Predictions of a model fitted to DFT (not first-principles results).

compound & space group & functional & hole mass [m_e] \\
\hline
Li$_{2}$K$_{2}$CdP$_{2}$ & R-3m & ML-r2SCAN+rVV10 & 1.20 \\
LuZnBe(PO4)F4 & I-4m2 & ML-r2SCAN & 3.5 \\
C$_{14}$H$_{28}$N$_{2}$O$_{8}$ & P-1 & ML-r2SCAN+rVV10 & 12.0 \\
Sr$_{2}$AlGa$_{3}$S$_{8}$ & P4/m & ML-r2SCAN+rVV10 & 1.42 \\